These calculated values have been blurred a little, so none is exact

Task: estimate the approximate DFT-HSE06 result for Cl migration by the interstitial mechanism in TiO2 (I41/amd) (anatase, charge +1).
Answer: energy barrier for migration within the (0 0 1) plane 1.1 eV

Q: What does approximate DFT-HSE06 give for fluorine at an interstitial site adjacent to substitutional fluorine on the carbon site in 4H-SiC?
A: The E(1+/2+) - E_VBM is 2.11 eV.

Q: What does approximate DFT-HSE06 give for a substitutional tin impurity adjacent to a substitutional nitrogen impurity in Ge?
A: The E(1-/0) - E_VBM is 0.11 eV.

Task: estimate the approximate DFT-HSE06 result for Cl on O's site next to Cl on O's site in Cu2O (Pn-3m).
Answer: E(0/1+) - E_VBM 0.83 eV

Q: What does approximate DFT-HSE06 give for substitutional fluorine on the oxygen site adjacent to substitutional fluorine on the oxygen site in monoclinic ordered Hf0.5Zr0.5O2 (Pc) (an ordered alloy)?
A: The E_bind for (F_O–F_O) (q = +2) formed from F_O (q = +1) + F_O (q = +1) (positive if bound) is -0.23 eV.

Q: What does approximate DFT-HSE06 give for Si on Hf's site next to a vacancy of Hf in HfSiO4 (I41/amd)?
A: The E(2-/1-) - E_VBM is 1.47 eV.

Q: What does approximate DFT-HSE06 give for C on B's site next to Si on B's site in BN (F-43m)?
A: The E_bind for neutral defects (positive if bound) is 2.75 eV.

Task: estimate the approximate DFT-HSE06 result for substitutional gallium on the zinc site adjacent to substitutional aluminum on the zinc site in ZnO.
Answer: E_bind for EF at midgap (positive if bound) -0.6 eV